Properties predicted by machine learning (not calculations)

Within ML-r2SCAN+rVV10 with HSE06 band edges, an In-on-Rb antisite in tetragonal ordered RbIn0.5Al0.5Te2 (I-4, no. 82) (under the most favorable growth conditions for the defect) (remark: further charges may be stable) is found to have a formation energy with Fermi level at valence band top (charge 0) of 1.00 eV.
Within ML-r2SCAN with HSE06 band edges, a N dopant on a Si site in tetragonal zinc silicate (Zn2SiO4) (P4122, no. 91) (under the most favorable growth conditions for the defect) (remark: further charges may be stable) is found to have a formation energy with Fermi level at valence band top (charge 0) of 6.66 eV.
A substitutional As atom in trigonal phosphorus (P) (P3121, no. 152) (under the most favorable growth conditions for the defect) was studied in ML-r2SCAN+rVV10 with HSE06 band edges (remark: further charges may be stable), where its formation energy with Fermi level at valence band top (charge 0) equals 0.00 eV.
Within ML-r2SCAN with HSE06 band edges, Ga on Al's site in Al3GaO6 (R-3) (in the growth that favours it most) (remark: further charges may be stable) is found to have a formation energy with Fermi level at valence band top (charge 0) of 0.23 eV.
A Br dopant on a Se site in monoclinic Cd2HgSe3 (Cc, no. 9) (under the most favorable growth conditions for the defect) was studied in ML-r2SCAN+rVV10 with HSE06 band edges (remark: further charges may be stable), where its formation energy with Fermi level at valence band top (charge 0) equals 0.45 eV.
An I dopant on a Te site in tetragonal ordered Ba0.5Ca0.5Te2 (P4/nbm, no. 125) (under the most favorable growth conditions for the defect) was studied in ML-r2SCAN+rVV10 with HSE06 band edges (remark: further charges may be stable), where its formation energy with Fermi level at valence band top (charge 0) equals 1.37 eV.
Sr on Zn's site in Sr2ZnS3 (Pnma) (in the growth that favours it most) was studied in ML-r2SCAN with HSE06 band edges (remark: further charges may be stable), where its formation energy with Fermi level at valence band top (charge 0) equals 2.06 eV.
Within ML-r2SCAN with HSE06 band edges, a Co dopant on a Sc site in rhombohedral GaSc3O6 (R-3, no. 148) (under the most favorable growth conditions for the defect) (remark: further charges may be stable) is found to have a formation energy with Fermi level at valence band top (charge 0) of 0.98 eV.
Within ML-r2SCAN+rVV10 with HSE06 band edges, a Co dopant on a W site in trigonal tungsten disulfide (WS2) (P31m, no. 157) (under the most favorable growth conditions for the defect) (remark: further charges may be stable) is found to have a formation energy with Fermi level at valence band top (charge 0) of 2.75 eV.
Within ML-r2SCAN+rVV10 with HSE06 band edges, Li on Hg's site in HgCd3Te4 (P-4m2) (in the growth that favours it most) (remark: further charges may be stable) is found to have a formation energy with Fermi level at valence band top (charge 0) of 0.72 eV.
Within ML-r2SCAN with HSE06 band edges, a vacancy on the F sublattice in orthorhombic radium fluoride (RaF2) (Pnma, no. 62) (under the most favorable growth conditions for the defect) (remark: further charges may be stable) is found to have a formation energy with Fermi level at valence band top (charge 0) of 0.65 eV.
A N dopant on an O site in orthorhombic calcium oxalate (CaC2O4) (Pmna, no. 53) (under the most favorable growth conditions for the defect) was studied in ML-r2SCAN with HSE06 band edges (remark: further charges may be stable), where its formation energy with Fermi level at valence band top (charge 0) equals 3.22 eV.
Within ML-r2SCAN with HSE06 band edges, a Li dopant on a Zn site in orthorhombic ZnSiSbP (I212121, no. 24) (under the most favorable growth conditions for the defect) (remark: further charges may be stable) is found to have a formation energy with Fermi level at valence band top (charge 0) of 0.98 eV.
A vanadium-on-Cd antisite in rhombohedral V6Cd3PoAu3O24 (R-3m, no. 166) (under the most favorable growth conditions for the defect) was studied in ML-r2SCAN with HSE06 band edges (remark: further charges may be stable), where its formation energy with Fermi level at valence band top (charge 0) equals 2.06 eV.
A S-on-N antisite in hexagonal Hf2N2S (P63/mmc, no. 194) (under the most favorable growth conditions for the defect) was studied in ML-r2SCAN with HSE06 band edges (remark: further charges may be stable), where its formation energy with Fermi level at valence band top (charge 0) equals 2.59 eV.
A Cr dopant on a Ti site in orthorhombic potassium metatitanate (K2TiO3) (Cmcm, no. 63) (under the most favorable growth conditions for the defect) was studied in ML-r2SCAN with HSE06 band edges (remark: further charges may be stable), where its formation energy with Fermi level at valence band top (charge 0) equals 0.24 eV.
A Tm dopant on a Sm site in cubic Al5Sm3O12 (Ia-3d, no. 230) (under the most favorable growth conditions for the defect) was studied in ML-r2SCAN with HSE06 band edges (remark: further charges may be stable), where its formation energy with Fermi level at valence band top (charge 0) equals -0.01 eV.
Within ML-r2SCAN with HSE06 band edges, Al on Sn's site in Be2SnSiAs4 (I-4) (in the growth that favours it most) (remark: further charges may be stable) is found to have a formation energy with Fermi level at valence band top (charge 0) of 0.45 eV.
A vacancy on the Ga sublattice in tetragonal GaHg2TlSe4 (I-42m, no. 121) (under the most favorable growth conditions for the defect) was studied in ML-r2SCAN+rVV10 with HSE06 band edges (remark: further charges may be stable), where its formation energy with Fermi level at valence band top (charge 0) equals 1.60 eV.
A vacancy on the K sublattice in hexagonal CdKP (P63/mmc, no. 194) (under the most favorable growth conditions for the defect) was studied in ML-r2SCAN with HSE06 band edges (remark: further charges may be stable), where its formation energy with Fermi level at valence band top (charge 0) equals 1.09 eV.
A Cu-on-Zn antisite in orthorhombic copper zinc germanium sulfide (Cu2ZnGeS4) (Pmn21, no. 31) (under the most favorable growth conditions for the defect) was studied in ML-r2SCAN with HSE06 band edges (remark: further charges may be stable), where its formation energy with Fermi level at valence band top (charge 0) equals 0.66 eV.
Interstitial O in monoclinic C5H4MgN2O5 (P21, no. 4) (under the most favorable growth conditions for the defect) was studied in ML-r2SCAN with HSE06 band edges (remark: further charges may be stable), where its formation energy with Fermi level at valence band top (charge 0) equals 2.40 eV.
Within ML-r2SCAN with HSE06 band edges, a C dopant on a P site in cubic Sn2Ag3Si3P6 (I-43m, no. 217) (under the most favorable growth conditions for the defect) (remark: further charges may be stable) is found to have a formation energy with Fermi level at valence band top (charge 0) of 1.77 eV.
Ti on Nb's site in BaNb2O6 (Pbam) (in the growth that favours it most) was studied in ML-r2SCAN with HSE06 band edges (remark: further charges may be stable), where its formation energy with Fermi level at valence band top (charge 0) equals 1.06 eV.
Within ML-r2SCAN+rVV10 with HSE06 band edges, a Fe dopant on a Be site in tetragonal Sn2BeCdAs4 (I-4, no. 82) (under the most favorable growth conditions for the defect) (remark: further charges may be stable) is found to have a formation energy with Fermi level at valence band top (charge 0) of 0.69 eV.
Within ML-r2SCAN with HSE06 band edges, an interstitial H atom in triclinic TaZnO3F (P-1, no. 2) (under the most favorable growth conditions for the defect) (remark: further charges may be stable) is found to have a formation energy with Fermi level at valence band top (charge 0) of 2.35 eV.
A Bi-on-Ba antisite in orthorhombic BiCdBa2Sb (Cmc21, no. 36) (under the most favorable growth conditions for the defect) was studied in ML-r2SCAN+rVV10 with HSE06 band edges (remark: further charges may be stable), where its formation energy with Fermi level at valence band top (charge 0) equals 1.56 eV.
Interstitial H in Mg2SiO4 (Fd-3m) (in the growth that favours it most) was studied in ML-r2SCAN with HSE06 band edges (remark: further charges may be stable), where its formation energy with Fermi level at valence band top (charge 0) equals 4.11 eV.
Within ML-r2SCAN with HSE06 band edges, a Ga dopant on an O site in monoclinic yttrium oxyfluoride (YOF) (P21/c, no. 14) (under the most favorable growth conditions for the defect) (remark: further charges may be stable) is found to have a formation energy with Fermi level at valence band top (charge 0) of 3.90 eV.
A N dopant on an O site in monoclinic ScBiSr2O6 (P21/c, no. 14) (under the most favorable growth conditions for the defect) was studied in ML-r2SCAN with HSE06 band edges (remark: further charges may be stable), where its formation energy with Fermi level at valence band top (charge 0) equals 4.55 eV.
Within ML-r2SCAN with HSE06 band edges, a Cl dopant on a Se site in trigonal ordered Sn0.5Ge0.5CuSe2 (P3121, no. 152) (under the most favorable growth conditions for the defect) (remark: further charges may be stable) is found to have a formation energy with Fermi level at valence band top (charge 0) of 1.26 eV.
Within ML-r2SCAN with HSE06 band edges, interstitial Na in trigonal HoNa3Sb2 (P-3m1, no. 164) (under the most favorable growth conditions for the defect) (remark: further charges may be stable) is found to have a formation energy with Fermi level at valence band top (charge 0) of 0.88 eV.